Neural-network predictions for known or invented materials (not calculations):

## Ni2O2Ta in I4/mmm, (112) facet
ML-r2SCAN meta-GGA results
work function: 4.3 eV